ML-DFT (r2SCAN) predicts that ScCoGe4 (No. 63) has an ε2^inter(1 eV) of 36.

ML-DFT (r2SCAN) predicts that In18Ni5Ag3Bi3As2 (No. 166) has an ε2^inter(1 eV) of 57.

ML-DFT (r2SCAN) gives Ca9HfCu36AgGe3 (I4/mmm) an ε2^inter(1 eV) of 42.

ML-DFT (r2SCAN) predicts that CoPdPt3 (C2/m) has an ε2^inter(1 eV) of 65.

ML-DFT (r2SCAN) gives AuPt5Zn6 (No. 10) an ε2^inter(1 eV) of 16.

ML-DFT (r2SCAN) gives Sn3AgAs2 (P-3) an ε2^inter(1 eV) of 37.

ML-DFT (r2SCAN) predicts that La2Co3BiPd4Ru (No. 31) has an ε2^inter(1 eV) of 36.

ML-DFT (r2SCAN) predicts that Ca2MgZn3Ge4 (No. 115) has an ε2^inter(1 eV) of 10.

ML-DFT (r2SCAN) gives La2Pd4GaSb3 (P-4m2) an ε2^inter(1 eV) of 21.

ML-DFT (r2SCAN) gives Zr3Te (P63/mmc) an ε2^inter(1 eV) of 36.

ML-DFT (r2SCAN) gives Sr2Ir2NaSi (No. 99) an ε2^inter(1 eV) of 18.

ML-DFT (r2SCAN) predicts that Sr4Ti8Zn2WC3 (Fmmm) has an ε2^inter(1 eV) of 27.

ML-DFT (r2SCAN) gives HfTiCuNi (No. 99) an ε2^inter(1 eV) of 33.

ML-DFT (r2SCAN) predicts that Rh4Ni3Cu (No. 12) has an ε2^inter(1 eV) of 73.

ML-DFT (r2SCAN) predicts that S3Ag2In9 (No. 71) has an ε2^inter(1 eV) of 38.

ML-r2SCAN+rVV10 predicts that Th3Sb2Se (No. 164) has an ε2^inter(1 eV) of 8.